Machine-learning estimates, not calculations

Crystal	Method	Remark	Work of separation [J/m²]
Au(111) on Si-ended W5Si3(110) (W5Si3 structure)	ML-r2SCAN+rVV10	this method has passed no lab check, and failed one on pairs that react	2.28
R-3m MoB2(10-14) on I41/amd Sn(100)	ML-r2SCAN+rVV10	-	1.94
HfSiS(001) (P4/nmm) deposited on Ta2Se(001) (P4/nmm)	ML-r2SCAN+rVV10	-	0.59
Fd-3m YPt2(111) on Pm-3m RuAl(111)	ML-r2SCAN+rVV10	-	3.96
BaNbO3(110) (Pm-3m) deposited on ScAlN2(110) (Pmc2_1) [wurtzite (10-10)]	ML-r2SCAN+rVV10	this method failed a lab check: work of separation	1.5
Ta3B2(111) (P4/mbm) deposited on CrO2(101) (P4_2/mnm)	ML-r2SCAN+rVV10	-	4.36
BaAg5(10-10) (P6/mmm) deposited on Hf(10-10) (P6_3/mmc)	ML-r2SCAN+rVV10	-	2.6
LaSb(100) (Fm-3m) deposited on Cu(111) (Fm-3m)	ML-r2SCAN+rVV10	-	1.74